These calculated values have been blurred a little, so none is exact

Within approximate DFT-HSE06, P on In's site next to Sn on In's site in zinc-blende InP (F-43m) is found to have a double donor level (2+/+) above E$_v$ of 0.98 eV. Ti on Mg's site next to interstitial H in MgO (Fm-3m) was studied in approximate DFT-HSE06, where its pairing energy (E$_F$ at the VBM, energy released on pairing) equals -0.98 eV. A complex of boron replacing beryllium and the beryllium vacancy in bromellite (BeO) was studied in approximate DFT-HSE06, where its pairing energy ((B$_{\mathrm{Be}}$–V$_{\mathrm{Be}}$)$^{3-}$ from B$_{\mathrm{Be}}^{-}$ + V$_{\mathrm{Be}}^{2-}$, energy released on pairing) equals -0.29 eV. Na on Sr's site next to a vacancy of O in tetragonal SrTiO3 (I4/mcm) was studied in approximate DFT-HSE06 (remark: sensitive to the host's soft mode; the perfect host can distort, which the reference lacks), where its pairing energy (neutral pair from neutral constituents, energy released on pairing) equals 3.73 eV. Within approximate DFT-HSE06, a complex of phosphorus replacing carbon and the silicon vacancy in 4H-CSi (remark: P_C–v_Si(0) can rearrange into a lower defect; P_C–v_Si can rearrange into a lower defect; v_Si can rearrange into a lower defect) is found to have a pairing energy ((P$_{\mathrm{C}}$–V$_{\mathrm{Si}}$)$^{0}$ from P$_{\mathrm{C}}^{+}$ + V$_{\mathrm{Si}}^{-}$, energy released on pairing) of 2.33 eV. Within approximate DFT-HSE06, a complex of lutetium replacing hafnium and the oxygen vacancy in monoclinic HfO$_2$ (remark: at or just beyond a band edge in HSE06) is found to have a triple acceptor level (2−/3−) above E$_v$ of 6.22 eV. Within approximate DFT-HSE06, a complex of lanthanum replacing hafnium and nitrogen replacing oxygen in ordered Hf$_{0.5}$Zr$_{0.5}$O$_2$ (Pc, monoclinic) (ordered mixed crystal) (remark: La_Hf–N_O(+4) has rearranged away from the named sites; La_Hf–N_O(+4) may not be converged) is found to have a transition level (4+/2+) above E$_v$ of 1.33 eV. A complex of platinum at a substitutional site and an oxygen interstitial defect in diamond cubic Si was studied in approximate DFT-HSE06, where its pairing energy ((Pt$_{\mathrm{Si}}$–O$_{\mathrm{i}}$)$^{0}$ from Pt$_{\mathrm{Si}}^{0}$ + O$_{\mathrm{i}}^{0}$, energy released on pairing) equals 0.65 eV. Within approximate DFT-HSE06, a complex of phosphorus replacing sulfur and the molybdenum vacancy in molybdenite (MoS$_2$) (P6$_3$/mmc, hexagonal) (remark: P_S–v_Mo(-3) may not be converged; P_S–v_Mo can rearrange into a lower defect; v_Mo(-3) may not be converged) is found to have a pairing energy (E$_F$ at the CBM, energy released on pairing) of 0.28 eV. Within approximate DFT-HSE06, a complex of aluminum replacing germanium and silicon replacing germanium in tetragonal GeO$_2$ is found to have an acceptor level (0/−) above E$_v$ of 0.32 eV. Within approximate DFT-HSE06, a complex of nitrogen replacing phosphorus and the gallium vacancy in zinc-blende GaP (remark: N_P–v_Ga can rearrange into a lower defect) is found to have a double acceptor level (−/2−) above E$_v$ of 1.08 eV. A complex of fluorine replacing oxygen and nitrogen replacing oxygen in rhombohedral AlLaO$_3$ was studied in approximate DFT-HSE06 (remark: the host may rearrange around F_O–N_O(+2)), where its double donor level (2+/+) above E$_v$ equals 1.4 eV. A complex of aluminum at a substitutional site and indium at a substitutional site in Ge-I was studied in approximate DFT-HSE06, where its double acceptor level (−/2−) above E$_v$ equals 0.11 eV. Within approximate DFT-HSE06, a complex of carbon replacing oxygen and interstitial gallium in β-Ga$_2$O$_3$ (C2/m, monoclinic) (remark: C_O–Ga_i(+6) may not be converged) is found to have a transition level (6+/3+) below E$_c$ of 2.67 eV. Within approximate DFT-HSE06, nitrogen diffusing interstitially in GaSb (F$\bar{4}$3m, cubic) (zinc-blende, charge state 0, unpaired electrons: 1) (remark: The search reached its limit of time before it had tried every likely hop, so a lower path is likelier than usual; The final single points moved r2SCAN's barrier by +0.23 eV, so it depends on the k-points, or on which electronic state a run finds) is found to have a migration barrier for 3D diffusion of 1.08 eV. A complex of phosphorus replacing silicon and a hydrogen interstitial defect in N$_2$OSi$_2$ (Cmc2$_1$, orthorhombic) was studied in approximate DFT-HSE06, where its transition level (0/2−) above E$_v$ equals 4.64 eV. Within approximate DFT-HSE06, a complex of nitrogen replacing oxygen and silicon replacing yttrium in C-type O$_3$Y$_2$ is found to have a pairing energy ((N$_{\mathrm{O}}$–Si$_{\mathrm{Y}}$)$^{3+}$ from N$_{\mathrm{O}}^{2+}$ + Si$_{\mathrm{Y}}^{+}$, energy released on pairing) of 1.43 eV. A complex of carbon replacing gallium and tin replacing gallium in wurtzite GaN (P6$_3$mc, hexagonal) was studied in approximate DFT-HSE06, where its transition level (2+/0) above E$_v$ equals 2.3 eV. Within approximate DFT-HSE06, a complex of magnesium replacing silicon and phosphorus replacing silicon in beta-N$_4$Si$_3$ is found to have a donor level (+/0) above E$_v$ of 0.14 eV. Al on Ti's site next to Ga on Ti's site in rutile TiO2 (P42/mnm) was studied in approximate DFT-HSE06 (remark: sensitive to the host's soft mode), where its pairing energy ((Al$_{\mathrm{Ti}}$–Ga$_{\mathrm{Ti}}$)$^{0}$ from Al$_{\mathrm{Ti}}^{+}$ + Ga$_{\mathrm{Ti}}^{-}$, energy released on pairing) equals 0.38 eV. Carbon diffusing interstitially in AsGa (F$\bar{4}$3m, cubic) (zinc-blende, charge state 0, unpaired electrons: 2) was studied in approximate DFT-r2SCAN (remark: The search reached its limit of time before it had tried every likely hop, so a lower path is likelier than usual; If the spin changes on the way, to 0 unpaired electrons, the barrier in r2SCAN could be as low as 0.86 eV; If the spin changes on the way, to 0 unpaired electrons, the barrier in HSE06 could be as low as 0.87 eV), where its migration barrier for 3D diffusion equals 0.44 eV. A complex of aluminum replacing lanthanum and silicon replacing lanthanum in hexagonal La$_2$O$_3$ was studied in approximate DFT-HSE06, where its pairing energy ((Al$_{\mathrm{La}}$–Si$_{\mathrm{La}}$)$^{+}$ from Al$_{\mathrm{La}}^{0}$ + Si$_{\mathrm{La}}^{+}$, energy released on pairing) equals 0.57 eV. S migration by the interstitial mechanism in Y3Al5O12 (Ia-3d) (garnet, charge -2) was studied in approximate DFT-r2SCAN (remark: r2SCAN's barrier changed by +0.52 eV from the smaller supercell to the larger, so it may not be converged in the cell's size; In r2SCAN a form with the displaced host atom further from the guest, or the host further rearranged, lies up to 0.4 eV below the lowest compact form), where its migration energy barrier along the [1 $\bar{1}$ $\bar{1}$] direction equals 1.78 eV. Within approximate DFT-r2SCAN, Si migration by the interstitial mechanism in ZnTe (F-43m) (zinc-blende, charge 0) is found to have a migration barrier for 3D diffusion of 1.01 eV.